# Values estimated by a neural network for possibly hypothetical materials (not calculations)

crystal, space group, system, theory, chlorine adsorption energy calculated with the r²SCAN functional [eV]
Sc4GeSe3, I4/mmm, (112) surface, ML-DFT (r2SCAN), -2.07